{"compound": "Al(001) on LaInO3(100) (orthorhombic perovskite structure)", "method": "ML-r²SCAN+rVV10", "remark": "this method failed a lab check", "work of separation [J m-2]": 1.9}
{"compound": "Au(001) on LaAlO3(10−14) (rhombohedral perovskite structure)", "method": "ML-r²SCAN+rVV10", "remark": "this method failed a lab check", "work of separation [J m-2]": 0.9}
{"compound": "film of lanthanum (111) on Al-terminated Ti₂AlN (0001) (211 MAX type)", "method": "ML-r²SCAN+rVV10", "remark": "this method failed a lab check", "work of separation [J m-2]": 2.4}
{"compound": "film of tungsten (110) on WSi-terminated pentatungsten trisilicide (110) (W5Si3 type)", "method": "ML-r²SCAN+rVV10", "remark": "this method failed a lab check", "work of separation [J m-2]": 5.3}
{"compound": "film of rhodium (001) on indium tantalate (010) (wolframite type)", "method": "ML-r²SCAN+rVV10", "remark": "this method failed a lab check", "work of separation [J m-2]": 1.7}
{"compound": "film of rhenium (0001) on silica (001) (α-cristobalite structure)", "method": "ML-r²SCAN+rVV10", "remark": "this method failed a lab check", "work of separation [J m-2]": 2.3}
{"compound": "film of ruthenium (0001) on lithium niobate (112̄0) (lithium niobate type)", "method": "ML-r²SCAN+rVV10", "remark": "this method failed a lab check", "work of separation [J m-2]": 1.6}
{"compound": "film of titanium aluminide (101) on B-terminated aluminum diboride (101̄4) (aluminium diboride type)", "method": "ML-r²SCAN+rVV10", "remark": "this method failed a lab check", "work of separation [J m-2]": 3.3}
{"compound": "film of bismuth (0001) on indium oxide (0001) (corundum structure)", "method": "ML-r²SCAN+rVV10", "remark": "this method failed a lab check", "work of separation [J m-2]": 0.7}
{"compound": "film of antimony (0001) on aluminum phosphate (101̄2) (berlinite type)", "method": "ML-r²SCAN+rVV10", "remark": "this method failed a lab check", "work of separation [J m-2]": 0.2}
{"compound": "Sb(0001) on Ni2Si(210) (Co2Si structure)", "method": "ML-r²SCAN+rVV10", "remark": "this method failed a lab check", "work of separation [J m-2]": 1.3}
{"compound": "film of Cu₃Au (111) on sodium fluoride (001) (rock salt type)", "method": "ML-r²SCAN+rVV10", "remark": "this method failed a lab check", "work of separation [J m-2]": 0.4}
{"compound": "film of tantalum (110) on tungsten monoboride (110) (α-MoB type)", "method": "ML-r²SCAN+rVV10", "remark": "this method failed a lab check", "work of separation [J m-2]": 4.9}
{"compound": "Rh(001) on MoC(10−10) (tungsten carbide structure)", "method": "ML-r²SCAN+rVV10", "remark": "this method failed a lab check", "work of separation [J m-2]": 5.5}
{"compound": "Ni(111) on Ti-ended TiB2(0001) (aluminium diboride structure)", "method": "ML-r²SCAN+rVV10", "remark": "this method failed a lab check", "work of separation [J m-2]": 5.6}
{"compound": "CuAu(101) on B-ended TiB2(0001) (aluminium diboride structure)", "method": "ML-r²SCAN+rVV10", "remark": "this method failed a lab check", "work of separation [J m-2]": 3.2}
{"compound": "film of rhodium (001) on diniobium carbide (011̄1) (anti-CdI2 type)", "method": "ML-r²SCAN+rVV10", "remark": "this method failed a lab check", "work of separation [J m-2]": 5.0}
{"compound": "film of silver (111) on tantalum hemicarbide (0001) (anti-CdI2 type)", "method": "ML-r²SCAN+rVV10", "remark": "this method failed a lab check", "work of separation [J m-2]": 3.3}
{"compound": "film of rhenium (0001) on yttrium orthoaluminate (001) (orthorhombic perovskite type)", "method": "ML-r²SCAN+rVV10", "remark": "this method failed a lab check", "work of separation [J m-2]": 1.7}
{"compound": "film of osmium (0001) on B-terminated titanium diboride (0001) (aluminium diboride type)", "method": "ML-r²SCAN+rVV10", "remark": "this method failed a lab check", "work of separation [J m-2]": 5.3}
{"compound": "film of titanium nitride (001) on nickel germanide (111) (MnP type)", "method": "ML-r²SCAN+rVV10", "remark": "this method failed a lab check", "work of separation [J m-2]": 1.6}
{"compound": "film of rhenium (0001) on scandium nitride (001) (rock salt type)", "method": "ML-r²SCAN+rVV10", "remark": "this method failed a lab check", "work of separation [J m-2]": 2.1}
{"compound": "Ga(010) on Ti2N(111) (anti-rutile structure)", "method": "ML-r²SCAN+rVV10", "remark": "this method failed a lab check", "work of separation [J m-2]": 2.2}
{"compound": "film of lanthanum (111) on Al-terminated lithium aluminate (101) (γ-LiAlO2 type)", "method": "ML-r²SCAN+rVV10", "remark": "this method failed a lab check", "work of separation [J m-2]": 2.1}
{"compound": "film of silver (111) on SrVO₃ (110) (cubic perovskite type)", "method": "ML-r²SCAN+rVV10", "remark": "this method failed a lab check", "work of separation [J m-2]": 0.7}
{"compound": "film of hafnium (0001) on zirconium monosilicide (210) (FeB type)", "method": "ML-r²SCAN+rVV10", "remark": "this method failed a lab check", "work of separation [J m-2]": 3.5}
{"compound": "film of tantalum (110) on zinc fluoride (110) (rutile type)", "method": "ML-r²SCAN+rVV10", "remark": "this method failed a lab check", "work of separation [J m-2]": 1.4}
{"compound": "film of ruthenium aluminide (110) on zinc metatitanate (0001) (ilmenite type)", "method": "ML-r²SCAN+rVV10", "remark": "this method failed a lab check", "work of separation [J m-2]": 1.3}
{"compound": "film of zirconium (0001) on titanium dioxide (001) (brookite structure)", "method": "ML-r²SCAN+rVV10", "remark": "this method failed a lab check", "work of separation [J m-2]": 3.1}
{"compound": "film of molybdenum (110) on magnesium diboride (101̄1) (aluminium diboride type)", "method": "ML-r²SCAN+rVV10", "remark": "this method failed a lab check", "work of separation [J m-2]": 3.8}
{"compound": "film of iridium (111) on ditungsten boride (101) (CuAl2 type)", "method": "ML-r²SCAN+rVV10", "remark": "this method failed a lab check", "work of separation [J m-2]": 5.6}
{"compound": "Pd(111) on Nb2O5(110) (B-type pentoxide structure)", "method": "ML-r²SCAN+rVV10", "remark": "this method failed a lab check", "work of separation [J m-2]": 1.1}